Estimates for ideal, clean interfaces

tetragonal titanium trialuminide (112) with a cubic YZn(110) overlayer / estimated r2SCAN+rVV10 / work of separation W_sep: 2.6 J/m²
R-3m PdCoO2(01-12) on Pm-3m FeRh(100) / estimated r2SCAN+rVV10 / work of separation W_sep: 3.5 J/m²
Fm-3m SrSe(100) on Pnnm In4Te3(010) / estimated r2SCAN+rVV10 / work of separation W_sep: 0.3 J/m²
cubic lithium telluride (110) with a cubic BaNbO₃(110) overlayer / estimated r2SCAN+rVV10 (remark: this method failed a lab check: work of separation) / work of separation W_sep: 0.9 J/m²
hexagonal nickel nitride (101̄1) with a hexagonal BaAg₅(101̄0) overlayer / estimated r2SCAN+rVV10 / work of separation W_sep: 2.8 J/m²
silica(101) [I4̄2d] with a hexagonal lanthanum(0001) overlayer / estimated r2SCAN+rVV10 (remark: this method failed a lab check: work of separation) / work of separation W_sep: 2.7 J/m²
cubic sodium bromide (100) with a L21 Co₂FeAl(100) overlayer / estimated r2SCAN+rVV10 (remark: this method failed a lab check: work of separation) / work of separation W_sep: 0.7 J/m²
orthorhombic nickel germanide (011) with a cubic vanadium dihydride (111) overlayer / estimated r2SCAN+rVV10 / work of separation W_sep: 1.5 J/m²